A fitted model's guesses:

Task: estimate the ML-r²SCAN result for Ta₄GeC₂Pt (P6̄m2).
Answer: bulk modulus 245 GPa